Estimated by a model fitted to DFT

1. Fm-3m Al(100) on Pnma Sr3GeO(010): ML-estimated r²SCAN+rVV10 (remark: this method failed a lab check: work of separation) work of separation 1.2 J/m²
2. Ti(0001) on an YB6(111) substrate: ML-estimated r²SCAN+rVV10 (remark: this method has passed no lab check, and failed one on pairs that react) work of separation 3.9 J/m²